Compound & Symmetry & Theory & Energy separation to the next valence band of the same spin [eV] \\
\hline
Cr₂CaSO₃ & Fm3̄m & ML-r2SCAN+U & 0.009 \\
ReRbLiCl₆ & P3̄1c & ML-r2SCAN+rVV10 & 0.000 \\
InMnCsCl₄ & P2₁/m & ML-r2SCAN+U+rVV10 & 0.026 \\
MoAgLiCl₆ & P3̄1c & ML-r2SCAN+U & 0.006 \\
MnHfP2O6 & P1 & ML-r2SCAN+U & 0.355 \\
MnZn₄Se₄Te & Imm2 & ML-DFT (r2SCAN) & 0.015 \\
MoGaCrO₆ & C2/c & ML-r2SCAN+U & 0.014 \\
Pu₃BaK₂O₁₂ & P1̄ & ML-DFT (r2SCAN) & 0.263 \\
Rb2EuSi4O10F & P21/m & ML-DFT (r2SCAN) & 0.000 \\
Sn₂Mn₂PaScLi₄S₁₁ & Pmn2₁ & ML-DFT (r2SCAN) & 0.012 \\
VCo₃O₈ & Cc & ML-r2SCAN+U & 0.030 \\
Na2LiCrBr6 & R3 & ML-r2SCAN+U+rVV10 & 0.006 \\
K₂EuWO₈As & Ibca & ML-DFT (r2SCAN) & 0.000 \\
Si₂₄Ni₂Ge₃H₂₈ & P1̄ & ML-r2SCAN+rVV10 & 0.077 \\
NpRh₂Cs₂S₆ & C2/m & ML-DFT (r2SCAN) & 0.026 \\
Na5Np3Ag3OsF25 & P-1 & ML-DFT (r2SCAN) & 0.068 \\
TiGeVO6 & P42nm & ML-r2SCAN+U & 0.057 \\
NiCuSrF₆ & C2 & ML-r2SCAN+U & 0.517 \\
CrLiSiO₄ & Cmcm & ML-r2SCAN+U & 0.025 \\
VHfAgO₅ & C2/c & ML-DFT (r2SCAN) & 0.020 \\
NpBa₂Cu₂O₆ & C2/m & ML-DFT (r2SCAN) & 0.044 \\
Rb2SbNpN4 & P2/m & ML-DFT (r2SCAN) & 0.286 \\
Fr2ReBr6 & Fm-3m & ML-r2SCAN+rVV10 & 0.024 \\
Mn₉MgCa₂P₉O₃₉ & P1̄ & ML-r2SCAN+U & 0.046 \\
CeCsTe₄ & P4/nbm & ML-r2SCAN+rVV10 & 0.241 \\
CrCs₃Cl₆ & P3̄1c & ML-r2SCAN+U & 0.000 \\
Cs14Mn7Sb7Te2As & P-3m1 & ML-r2SCAN+rVV10 & 0.004 \\
Na4MnIn2SiTe2Se4 & P-1 & ML-DFT (r2SCAN) & 0.090 \\
Ni2O(SO4) & I41/amd & ML-r2SCAN+U & 0.033 \\
PuOsFrCl₅ & C2/c & ML-r2SCAN+rVV10 & 0.036 \\
Mo₃P₄O₁₆ & P2₁/c & ML-r2SCAN+U & 0.000 \\
AlYMnS₄ & Cmc2₁ & ML-DFT (r2SCAN) & 0.027 \\